# Neural-network predictions for possibly hypothetical materials (not calculations)

ML-HSE06+SOC gives In0.4375Ga0.5625As/Al0.8125Ga0.1875As on GaAs(001) (remark: this method failed a lab check) a conduction band offset E_c(Al0.8125Ga0.1875As) − E_c(In0.4375Ga0.5625As) of 0.55 eV.

ML-HSE06+SOC gives the InxAl1−xAs (x = 0.8125)/In0.5625Al0.4375As0.75Sb0.25 heterojunction (substrate: In0.625Al0.375As(001)) (remark: this method failed a lab check) a conduction band offset E_c(In0.5625Al0.4375As0.75Sb0.25) − E_c(In0.8125Al0.1875As) of 0.39 eV.